Surrogate-model predictions for possibly hypothetical materials (not simulated directly).

With ML-r²SCAN, we obtain for Pd2Pt5Si2 [#2] a rms Fermi velocity of 5.00 ×10⁵ m/s.
With ML-r²SCAN, we obtain for ScGaSi [#63] a rms Fermi velocity of 6.43 ×10⁵ m/s.